| crystal | space group | theory | remark | highest phonon wavenumber at q = 0 (without LO–TO splitting) [cm-1] |
|---|---|---|---|---|
| triclinic SrRh2(As2O7)2 | P-1 | ML-r2SCAN meta-GGA | without LO-TO splitting | 922 |
| triclinic Ca4ZnBiTe10Pb8 | P-1 | ML-r2SCAN+rVV10 | without LO-TO splitting | 177 |